ML estimates for real and hypothetical materials (not simulated directly).

We ran ML-r2SCAN+rVV10 shifted to the HSE06 gap on silver zinc iodide (Ag2ZnI4) (No. 121) and found that its onset of direct absorption at 1 per μm is 3.18 eV. We ran ML-DFT (r2SCAN) on Y10Mg11Fe2Ir6Pd3 (No. 156) and found that its highest plasma frequency is 2.66 eV. We ran ML-r2SCAN+rVV10 on Ag(001) deposited on CaCO3(10−14) (remark: this method failed a lab check) and found that its contact angle is 127 degrees. When Zr4PdAl (No. 123) is calculated with ML-DFT (r2SCAN), the Debye temperature is 311 K.